Crystal & Symmetry & System & Theory & Result \\
\hline
As$_3$KSi$_3$ & Pm$\bar{3}$, cubic & - & ML-r²SCAN & r2SCAN-BTE orientationally averaged lattice thermal conductivity at 300 K in the isotopically pure limit 1.18 W/m·K \\
SrCaS2 & P42/mmc & at 300 K & ML-r2SCAN+rVV10 & κ$_{lat}$ without phonon-isotope scattering 9.9 W/m·K \\
CaF$_6$Zr & R$\bar{3}$, rhombohedral & at 300 K & ML-r2SCAN+U & κ$_{lat}$ without phonon-isotope scattering 1.28 W/m·K \\
CsO$_2$Sm & R$\bar{3}$m, rhombohedral & at 300 K & ML-r²SCAN & κ$_{lat}$ without phonon-isotope scattering 5.4 W/m·K \\
Sr2HfS4 & Pbca & temperature: 300 & ML-r²SCAN & r2SCAN-BTE orientationally averaged lattice thermal conductivity at 300 K in the isotopically pure limit 1.50 W/m·K \\
AgAl$_2$LiS$_4$ & I$\bar{4}$, tetragonal & at 300 K & ML-r2SCAN+rVV10 & κ$_{lat}$ without phonon-isotope scattering 3.06 W/m·K \\
Mn2Pb3O8 & C2/m & at 300 K & ML-r2SCAN+U & κ$_{lat}$ without phonon-isotope scattering 4.0 W/m·K \\
Cs$_{10}$O$_{10}$S$_3$Te$_2$Ti$_5$ & P$\bar{1}$, triclinic & temperature: 300 & ML-r2SCAN+rVV10 & r2SCAN-BTE orientationally averaged lattice thermal conductivity at 300 K in the isotopically pure limit 0.50 W/m·K \\
Na2MoO4 & Pbcn & at 300 K & ML-r²SCAN & κ$_{lat}$ without phonon-isotope scattering 1.35 W/m·K \\
KMgO$_6$Rb$_3$Sn$_3$ & I4$_1$/amd, tetragonal & - & ML-r2SCAN+rVV10 & r2SCAN-BTE orientationally averaged lattice thermal conductivity at 300 K in the isotopically pure limit 1.38 W/m·K \\
NiUO4 & P21/c & at 300 K & ML-r2SCAN+U & κ$_{lat}$ without phonon-isotope scattering 7.3 W/m·K \\
AgNaO$_3$Sn & Ibam, orthorhombic & at 300 K & ML-r²SCAN & κ$_{lat}$ without phonon-isotope scattering 4.8 W/m·K \\
Br$_4$KSb & P2/c, monoclinic & temperature: 300 & ML-r2SCAN+rVV10 & r2SCAN-BTE orientationally averaged lattice thermal conductivity at 300 K in the isotopically pure limit 0.36 W/m·K \\
S$_8$V$_7$ & P3$_1$21, trigonal & - & ML-r²SCAN & r2SCAN-BTE orientationally averaged lattice thermal conductivity at 300 K in the isotopically pure limit 7.7 W/m·K \\
CdP$_2$Si & P$\bar{4}$m2, tetragonal & temperature: 300 & ML-r2SCAN+rVV10 & r2SCAN-BTE orientationally averaged lattice thermal conductivity at 300 K in the isotopically pure limit 19.8 W/m·K \\
LiNaO$_2$ & Immm, orthorhombic & at 300 K & ML-r²SCAN & κ$_{lat}$ without phonon-isotope scattering 7.8 W/m·K \\